Please note that all values here are machine-learned estimates of the indicated method's results, not actual calculations or measurements. Some random noise has been added.

For a system consisting of the F_Ge-S_Si associate in zinc-blende SiGe (atomically ordered alloy), the ML-DFT-HSE06 association energy (neutral pair from neutral constituents, isolated defects minus complex) is 2.2 eV.
When Ta(110) on YTaO₄(010) (M′-fergusonite structure) with 1.9 atoms/nm² of sulfur where the two meet (remark: this method failed a lab check: a work of adhesion's change between two substrates) is treated with ML-r²SCAN+rVV10, the relaxed work of separation (cost per unit area of detaching the film, with the impurity on the more favourable face) is 1.36 J m-2.
For bismuth occupying one Si site located at the Si(111)/Er boundary (remark: an idealized interface), the ML-DFT-r2SCAN dopant segregation energy (best interface site relative to the semiconductor interior, negative if the interface is preferred) is -1.00 eV.
With the ML-DFT-r2SCAN functional, the bulk-to-interface segregation energy for antimony at a site normally held by Si at an interface site in the Ta₂Si (CuAl2 type)/SiGe(100) stack (remark: an idealized interface) works out to -1.2 eV.
Estimated solute segregation energy (energy with the dopant at its preferred interface site less that with it in the semiconductor) for an interface between Sn (white tin) and Si(110) containing a single hafnium interstitial (remark: an idealized interface) (ML-DFT-r2SCAN): about -1.36 eV.
The value we adopt for the ML-DFT-HSE06 pair binding energy (> 0 is attractive) for neutral pair from neutral constituents of a Co substitutional on Zn neighboring a Cd substitutional on Zn in zinc-blende ZnS (F4̄3m) is 0.96 eV.
For an interstitial Cu atom complexed with substitutional Sc on the Ti site in anatase (TiO2), ML-DFT-HSE06 gives the binding energy of the complex (positive means attraction) for neutral defects as 3.6 eV.
For Re on Si's site next to interstitial Cl in diamond cubic Si (Fd-3m), the ML-DFT-HSE06 binding energy of the complex (energy cost of separating the pair) for neutral pair from neutral constituents is 1.6 eV.
The ML-r²SCAN+rVV10 value of the interfacial work of separation (both surfaces relaxed, impurity retained by the one that binds it more strongly) for the Cu(001)/CaF₂(111) (fluorite structure) interface after the addition of a sheet density of 1.0e15 oxygen atoms per cm² (remark: this method failed a lab check: a work of adhesion's change between two substrates) is 0.4 J m-2.
With ML-DFT-HSE06, the pair binding energy (energy cost of separating the pair) for neutral pair from neutral constituents for the carbon-vacancy pair (C$_{\mathrm{P}}$–V$_{\mathrm{Ga}}$) in GaP is about 0.00 eV.
What does ML-DFT-r2SCAN give for the interfacial dopant segregation energy of the a-Nb₀.₉Ti₀.₁O₂.₄₅/SiGe(100) heterointerface hosting the Fe_i defect (remark: an idealized interface; a learned potential made the glass)? -0.2 eV.
Turning to Br on Ge's site next to C on Ge's site in zinc-blende SiGe (F-43m, an ordered alloy), the ML-DFT-HSE06 complex binding energy for neutral pair from neutral constituents (isolated defects minus complex) amounts to 0.63 eV.
